Machine-learning estimates, not calculations

Crystal	Theory	Separation work [J m-2]
Cmcm Sr3Sn2O7(100) on P4/nmm AgLaOS(001)	ML-predicted r²SCAN+rVV10	1.32
cubic germanium telluride (100) with a cubic Ca₃SnO(100) overlayer	ML-predicted r²SCAN+rVV10	0.94